Machine-learning estimates, not calculations

Formula, Theory, Remark, Result
NbIr(101)/K2Te(110), surrogate r²SCAN+rVV10, this method failed a lab check: work of separation, work per unit area to separate the interface into two free surfaces 1 J m-2
WSe2(0001)/cubic GaN(110), surrogate r²SCAN+rVV10, -, work per unit area to separate the interface into two free surfaces 0.41 J m-2
Ti3Al(20-21)/Au(100), surrogate r²SCAN+rVV10, -, work per unit area to separate the interface into two free surfaces 3.88 J m-2
Pm-3m TiRu(100) on Im-3m Ta(111), surrogate r²SCAN+rVV10, -, work per unit area to separate the interface into two free surfaces 5.07 J m-2
Sb(0001) on top of Sn-ended Ti2SnC(0001), surrogate r²SCAN+rVV10, "this method has passed no lab check, and failed one on pairs that react", reversible work per unit area to separate the interface into two free surfaces 0.63 J m-2
BaMoO3(111)/TmIn3(111), surrogate r²SCAN+rVV10, -, work per unit area to separate the interface into two free surfaces 2.32 J m-2
SiO2(001) (P4_12_12)/Sr2Ge(100), surrogate r²SCAN+rVV10, -, work per unit area to separate the interface into two free surfaces 2.62 J m-2
Ni2In3(10-10)/Co2MnSi(111), surrogate r²SCAN+rVV10, -, work per unit area to separate the interface into two free surfaces 3.41 J m-2
PtAl(111)/PtTe(0001), surrogate r²SCAN+rVV10, -, work per unit area to separate the interface into two free surfaces 1.78 J m-2
PtGe2(101)/cubic GeTe(110), surrogate r²SCAN+rVV10, this method failed a lab check: work of separation, work per unit area to separate the interface into two free surfaces 1.12 J m-2
Fm-3m LaSb(100) on Fm-3m Pb(111), surrogate r²SCAN+rVV10, -, work per unit area to separate the interface into two free surfaces 0.86 J m-2
K2S3(110)/GeSb2Te4(0001), surrogate r²SCAN+rVV10, -, work per unit area to separate the interface into two free surfaces 0.24 J m-2